Estimated by a model fitted to DFT

surrogate DFT-r2SCAN run on lanthanum aluminium oxide (space group #167), Co_i migration, rhombohedral, neutral charge state finished: migration barrier = 1.49 eV
surrogate DFT-r2SCAN run on InGaAs2 (space group P-4m2), Nb migration by the interstitial mechanism, ordered zinc-blende, charge +2 finished: migration barrier = 1.12 eV
ML-DFT-r2SCAN run on titanium disilicide (space group #70), Va_Ti-mediated Sb_Ti diffusion, C54 finished: migration barrier = 3.99 eV
ML-DFT-HSE06 run on aluminum(III) oxide (space group #167), Si_i migration, corundum, 2+ charge state finished: migration barrier = 2.58 eV